Approximate values from a learned model (not calculations).

compound; symmetry; theory; static εr
CsAlF4; P-62m; ML-DFT-r2SCAN; 5.95
trigonal Fe3CoNb2O9; P-3m1; ML-r²SCAN+U and HSE06; 34.6
triclinic Sn5O2(TaO4)2; P-1; ML-DFT-r2SCAN; 30.0
ZrO(OH)2; P21/c; ML-DFT-r2SCAN; 13.3
monoclinic GdZrNbO6; P2/m; ML-PBE0; 26.1
orthorhombic Sr3W2O7; Cmc2_1; ML-r²SCANh; 18.0
triclinic CuZn2(PO4)2; P-1; ML-DFT-r2SCAN; 7.4
monoclinic KSi2As3; C2/c; ML-DFT-r2SCAN; 12.6
orthorhombic CoB4O7 (cobalt tetraborate); Pmn2_1; ML-DFT-r2SCAN; 8.4
MnV4Sb2O12; Cmcm; ML-PBEsol+U; 17.5
ZnV5O12; P1; ML-r²SCAN+U and HSE06; 14.3
AgGaSiTe4; I-4; ML-r²SCAN and r²SCAN+rVV10; 11.6